Estimated by a model fitted to DFT

Q: What does ML-estimated hybrid DFT (HSE06) give for the Al–Fe complex (Al_Ge–Fe_Ge) in rutile germania?
A: The binding energy (E_F at midgap, positive means attraction) is -0.38 eV.